Estimates from a network trained on simulations for known or invented materials (not simulated directly)

C₁₂H₁₂SrCl₂Fe₂O₂ (P-1), H monovacancy (V_{H}) by ML-r2SCAN+rVV10 with HSE06 band edges (remark: further charges may be stable) => E(0/−) - E_VBM 3.21 eV